Every entry in this file is a machine-learned estimate of what the listed functional would return, not a calculated or measured result. Some random noise has been added.

The estimated HSE value of the E_bind (positive = bound) for neutral defects for Be on Si's site next to Cu on Si's site in zinc-blende SiGe (F-43m, an ordered alloy) is 0.7 eV.
The estimated HSE prediction for the E_bind (> 0 is attractive) for neutral pair from neutral constituents of the complex formed by interstitial Cl and interstitial Nb (Cl(i)–Nb(i)) in 2H-S2W (P63/mmc) is about 2.0 eV.
Estimated r²SCAN | CuAu(101) deposited over 5.0e14 atoms/cm² of carbon on TaC(001) (remark: not checked against measurements) | relaxed work of separation (impurity left on the energetically preferred surface) | 1.4 J m-2
Result for the magnesium-on-Si substitution at the buried interface of a-Zr₀.₆Tm₀.₄O₁.₅₄N₀.₁₇-covered Si(001) (remark: an idealized interface; a learned potential made the glass), estimated r²SCAN level, dopant segregation energy (best interface site relative to the semiconductor interior, negative if the interface is preferred): -5.96 eV.
The estimated r²SCAN number for the interface segregation energy (referenced to the dopant inside the semiconductor, negative if the best interface site attracts it) of the N_Ge substitutional defect at the plane of contact between a-Zr₀.₈Sc₀.₂O₁.₉ and Ge(001) (remark: an idealized interface; a learned potential made the glass) is -1.35 eV.
At the estimated HSE level, the E_b for neutral pair from neutral constituents (energy released on pairing) for a silicon substitutional on nitrogen next to an interstitial copper atom in h-BN is 3.7 eV.
Entry for an overlayer of Ag(111) on Ta₃N₅(110) with aluminum at a dose of 1.2e15 cm^-2 at the buried interface (remark: this method failed its lab check): estimated r2SCAN+rVV10 work of adhesion (energy per area to part the interface into relaxed surfaces, leaving the impurity where the energy is lower) = 1.7 J m-2.
